{"formula": "Au₂BaGeSb", "sg": "P2₁/m", "xc": "ML-r2SCAN+rVV10", "minimum unscreened plasma energy over polarizations [eV]": 2.89}
{"formula": "PtIr₃Mg₂Sb₄", "sg": "P4̄m2", "xc": "ML-r²SCAN", "minimum unscreened plasma energy over polarizations [eV]": 3.09}